Estimates for ideal, clean interfaces

the Cmcm CaSO4(010)/P3_221 SiO2(01-11) interface was studied in ML-estimated r2SCAN+rVV10, where its work of separation per unit area equals 0.77 J/m2.
Within ML-estimated r2SCAN+rVV10, Ir(111) on MoN(10−10) (δ-MoN structure) (remark: this method has passed no lab check, and failed one on pairs that react) is found to have an interface separation energy of 3.05 J/m2.
La(001) deposited on SrF2(110) was studied in ML-estimated r2SCAN+rVV10 (remark: this method failed a lab check: a work of adhesion's change between two substrates), where its interface separation energy equals 0.72 J/m2.
Within ML-estimated r2SCAN+rVV10, the Im-3m Ta(110)/Pmmn TaNi3(100) interface is found to have a work of separation per unit area of 5.06 J/m2.
Within ML-estimated r2SCAN+rVV10, the Im-3m Li(100)/R-3m Ca2PI(10-14) interface (remark: this method failed a lab check: work of separation) is found to have a work of separation per unit area of 0.58 J/m2.
the Cc Cu2GeS3(010)/F-43m CuCl(110) interface was studied in ML-estimated r2SCAN+rVV10, where its work of separation per unit area equals 0.84 J/m2.
Pca21 ZrO2(100) on F-43m BeTe(100) was studied in ML-estimated r2SCAN+rVV10, where its work of separation per unit area equals 1.29 J/m2.
Within ML-estimated r2SCAN+rVV10, Cmcm ZrSi2(010) on I-4 ZnGa2S4(100) (remark: this method failed a lab check: work of separation) is found to have a work of separation per unit area of 1.8 J/m2.
Within ML-estimated r2SCAN+rVV10, the P6/mmm ScB2(11-20)/Fm-3m Li2Se(111) interface (remark: this method failed a lab check: work of separation) is found to have a work of separation per unit area of 1.03 J/m2.
Within ML-estimated r2SCAN+rVV10, the R-3m KHoS2(10-14)/I4/mmm La2O2Te(102) interface is found to have a work of separation per unit area of 0.87 J/m2.
the I4/mcm Zr2Si(101)/Im-3m Na(100) interface was studied in ML-estimated r2SCAN+rVV10, where its work of separation per unit area equals 1.06 J/m2.
Within ML-estimated r2SCAN+rVV10, the Pmc2_1 ScAlN2(110) [wurtzite (10-10)]/Pnma BaBr2(100) interface is found to have a work of separation per unit area of 0.73 J/m2.
the P-3m1 MgAl2C2(0001)/Pmc2_1 ScAlN2(100) [wurtzite (11-20)] interface was studied in ML-estimated r2SCAN+rVV10, where its work of separation per unit area equals 1.71 J/m2.
Within ML-estimated r2SCAN+rVV10, Fd-3m LaRu2(111) on Fm-3m Fe3Si(100) is found to have a work of separation per unit area of 3.11 J/m2.
Pt(111) on Nb2O5(110) (B-type pentoxide structure) was studied in ML-estimated r2SCAN+rVV10 (remark: this method failed a lab check: a work of adhesion's change between two substrates), where its interface separation energy equals 1.11 J/m2.
Within ML-estimated r2SCAN+rVV10, the Pnnm Zr2Se(010)/Fm-3m Ni(111) interface is found to have a work of separation per unit area of 3.76 J/m2.
the I4/mcm TiSb2(101)/R-3m KNdTe2(10-11) interface was studied in ML-estimated r2SCAN+rVV10 (remark: this method failed a lab check: work of separation), where its work of separation per unit area equals 0.54 J/m2.
Within ML-estimated r2SCAN+rVV10, Be(0001) deposited on LaAlO3(10−10) (remark: this method failed a lab check: a work of adhesion's change between two substrates) is found to have an interface separation energy of 1.08 J/m2.
Within ML-estimated r2SCAN+rVV10, Pm-3m VRh3(100) on I-42m Cu2CdGeTe4(001) (remark: this method failed a lab check: work of separation) is found to have a work of separation per unit area of 2.85 J/m2.
the P4/mmm PdHg(111)/I-4 Cu2ZnGeTe4(001) interface was studied in ML-estimated r2SCAN+rVV10 (remark: this method failed a lab check: work of separation), where its work of separation per unit area equals 1.62 J/m2.
the Pm-3m LaZn(110)/Pbcn CaNb2O6(100) interface was studied in ML-estimated r2SCAN+rVV10 (remark: this method failed a lab check: work of separation), where its work of separation per unit area equals 1.52 J/m2.
the I4/mmm TaNi2(001)/I4/mcm CoSn2(110) interface was studied in ML-estimated r2SCAN+rVV10, where its work of separation per unit area equals 3.1 J/m2.
Within ML-estimated r2SCAN+rVV10, the Cmcm ScGe(001)/P4/mbm Hf3Ge2(111) interface is found to have a work of separation per unit area of 2.81 J/m2.
Within ML-estimated r2SCAN+rVV10, the Fm-3m CrN(100)/Fm-3m CaS(100) interface is found to have a work of separation per unit area of 0.7 J/m2.
the Pnma ZrPtGe(100)/Fm-3m NaCl(110) interface was studied in ML-estimated r2SCAN+rVV10 (remark: this method failed a lab check: work of separation), where its work of separation per unit area equals 0.97 J/m2.
the R-3m CaCN2(01-12)/Pnma SrCaSn(100) interface was studied in ML-estimated r2SCAN+rVV10, where its work of separation per unit area equals 0.71 J/m2.
Within ML-estimated r2SCAN+rVV10, Sb(0001) deposited on MoN(0001) (remark: this method has passed no lab check, and failed one on pairs that react) is found to have an interface separation energy of 0.71 J/m2.
Within ML-estimated r2SCAN+rVV10, the Cmcm Hf3AlN(021)/P-3m1 Ta2C(10-10) interface is found to have a work of separation per unit area of 5.53 J/m2.
Pm-3n V3Sn(100) on C2/c LiTa3O8(110) was studied in ML-estimated r2SCAN+rVV10 (remark: this method failed a lab check: work of separation), where its work of separation per unit area equals 1.74 J/m2.
Within ML-estimated r2SCAN+rVV10, the Fm-3m ScSb(100)/I4/m Ti4O5(100) interface is found to have a work of separation per unit area of 1.54 J/m2.
the Im-3m Na(100)/P6_3/mmc Ru(0001) interface was studied in ML-estimated r2SCAN+rVV10, where its work of separation per unit area equals 1.49 J/m2.
the Fm-3m PaAs(100)/Pm-3n V3Sn(100) interface was studied in ML-estimated r2SCAN+rVV10, where its work of separation per unit area equals 2.39 J/m2.